# A fitted model's guesses for real and hypothetical materials (not first-principles results)

Calculations on monoclinic V$_6$RuI$_5$ (space group P2/m) with ML-r²SCAN yield a maximum spin moment within an atomic sphere of 2.03 μB. Calculations on orthorhombic LaGd$_2$SbO$_7$ (space group I222) with ML-r²SCAN yield a maximum spin moment within an atomic sphere of 6.95 μB. With ML-r²SCAN, we obtain for orthorhombic Pm$_2$Co$_5$Ge$_4$ (space group Fmmm) (remark: 4f moments left out) a maximum spin moment within an atomic sphere of 1.25 μB. Calculations on orthorhombic PdMnGeO$_4$ (space group Pnma) with ML-r2SCAN+U yield a maximum spin moment within an atomic sphere of 4.20 μB.